These calculated values have been blurred a little, so none is exact

β-Si3N4, Si substituting for N beside Hf at a Si site / approximate HSE06 (remark: Hf_Si–Si_N(+4) may not be converged) / binding energy for Hf_Si(0) + Si_N(+2) + 2 h⁺ → Hf_Si–Si_N(+4): 3.03 eV
m-HfO2, C_O-S_O pair / approximate HSE06 (remark: C_O–S_O(+6) may not be converged; the host may rearrange around C_O(+6); C_O(+6) may not be converged; a level of C_O–S_O may be missing) / defect-pair binding energy for C_O(+6) + S_O(0) → C_O–S_O(+6): 1.59 eV
wurtzite AlN, Zn on the Al site next to a Zn atom occupying an Al site / approximate HSE06 / binding energy of the complex formed via Zn_Al(-1) + Zn_Al(-1) → Zn_Al–Zn_Al(-2): -0.46 eV
α-quartz SiO2, nearest-neighbor pair of a F atom at an interstitial site and a N atom occupying an O site / approximate HSE06 (remark: N_O–F_i can rearrange into a lower defect; F_i can rearrange into a lower defect) / binding energy (positive if they attract) (N_O(0) + F_i(0) → N_O–F_i(0)): 2.9 eV
zinc-blende ZnTe, chlorine atom occupying a tellurium site next to the tellurium vacancy / approximate HSE06 (remark: v_Te can rearrange into a lower defect) / binding energy (positive if they attract) (Cl_Te(+1) + v_Te(+2) → Cl_Te–v_Te(+3)): -0.86 eV
zinc-blende ZnS, Na on Zn's site next to a vacancy of S / approximate HSE06 / binding energy (positive if they attract) (Fermi level at the conduction band's bottom): 0.43 eV
α-Al2O3, zirconium at an aluminum site next to a H_i interstitial / approximate HSE06 / binding energy (positive if they attract) (Zr_Al(+1) + H_i(+1) → Zr_Al–H_i(+2)): -0.17 eV
CuAu-type InGaAs2, nearest-neighbor pair of an extra, interstitial H atom and substitutional Si on the Ga sublattice, an ordered alloy / approximate HSE06 / stabilization energy of the pair in Si_Ga(+1) + H_i(+1) + 2 e⁻ → Si_Ga–H_i(0): 0.44 eV
β-Ga2O3, V_Ga-H_i complex / approximate HSE06 (remark: v_Ga–H_i can rearrange into a lower defect; the host may rearrange around v_Ga(-2); v_Ga can rearrange into a lower defect) / binding energy (Fermi level at mid-gap): 2.65 eV
diamond cubic Si in Fd-3m, F_i-F_i pair / approximate HSE06 / binding energy (positive if they attract) (Fermi level at mid-gap): 0.7 eV
zinc-blende InP, S_P-Si_In complex / approximate HSE06 / fixed-charge binding energy (q = +1): -0.61 eV
wurtzite ZnO in P63mc, Li_i interstitial beside a Na_Zn substitution / approximate HSE06 (remark: a level of Na_Zn may be missing) / pair binding energy (Na_Zn(-1) + Li_i(+1) → Na_Zn–Li_i(0)): 0.66 eV